# Machine-learning estimates for real and hypothetical materials (not simulated directly)

With ML-DFT-HSE06, we obtain for Ca₃Bi₂S₆ (R3̄m) a predicted Eg of 1.89 eV.